# Learned estimates of DFT results for known or invented materials (not simulated directly)

Sr$_{3}$Sb$_{9}$B$_{36}$C (space group R3m) by ML-r²SCAN → predicted band gap 1.40 eV
Fm-3m Na2Te(111) on Pn-3m SiC2N4(111) by ML-r2SCAN+rVV10 (remark: this method failed a lab check) → separation work 0.86 J m-2
a-SiTiLaOx (Si:Ti:La = 88:8:4) by ML-HSE (remark: a learned potential made the glass) → predicted E$_{g}$ including tail states 5.30 eV
Sr$_{2}$Au$_{7}$Sn (space group P$\bar{4}$m2) by ML-r²SCAN → G 12.5 GPa
Mn3Au on amorphous SiO2 by ML-r²SCAN (remark: a learned potential made the glass) → W$_{sep}$ (unrelaxed) 0.41 J m-2
Ti$_{3}$Cu$_{4}$–CdSe(10$\bar{1}$0) interface by ML-r²SCAN → interfacial energy -0.34 J m-2
β-Ga$_{2}$O$_{3}$/β-(Al$_{x}$In$_{1-x}$)$_{2}$O$_{3}$ (x = 0.75) heterostructure on β-Al$_{1.25}$In$_{0.25}$Ga$_{0.5}$O$_{3}$($\bar{2}$01) by an ML model of a dielectric-dependent hybrid + SOC (remark: this method failed a lab check) → band offset VBM(β-Ga$_{2}$O$_{3}$) − VBM(β-Al$_{1.5}$In$_{0.5}$O$_{3}$) 0.00 eV
YFeWO5 (space group P21/c) by ML-r2SCAN+U → formation energy per atom -2.57 eV/atom
Mg(0001)/CuAlO$_{2}$(01$\bar{1}$2) stack by ML-r2SCAN+rVV10 with HSE06 band edges → barrier height Φ$_{Bn}$ 1.27 eV
rock-salt NbN(100)/zinc-blende BN(110) stack by ML-r2SCAN+rVV10 with HSE06 band edges (remark: this method failed a lab check) → barrier height Φ$_{Bn}$ 2.77 eV
LiCdZnGaO4 (space group Pc) by ML-r²SCAN → hole effective mass 2.68 m0
N solute in Al at 750 K by ML-r²SCAN → ΔG$_{seg}$ (bulk → GB) -0.33 eV